Values estimated by a neural network (not simulated directly)

ML-r²SCAN+rVV10 run on Sr(111) in contact with Ta2O5(111) (remark: this method failed a lab check) finished: separation work = 1.7 J/m2
ML-r²SCAN+rVV10 run on Fe(110) in contact with Al-ended Ti2AlN(0001) (remark: this method failed a lab check) finished: separation work = 4.0 J/m2
ML-r²SCAN+rVV10 run on Pd(111) on NiSi2(110) (fluorite structure) (remark: this method failed a lab check) finished: separation work = 4.1 J/m2
ML-r²SCAN+rVV10 run on Pd(001) in contact with YPO4(100) (remark: this method failed a lab check) finished: separation work = 0.9 J/m2